crystal & space group & system & method & remark & charge-state transition level (0/-1) referenced to the VBM [eV] \\
\hline
K3VO3S & P21/m & Co on V's site & ML-r2SCAN with HSE06 band edges & further charges may be stable & 2.53 \\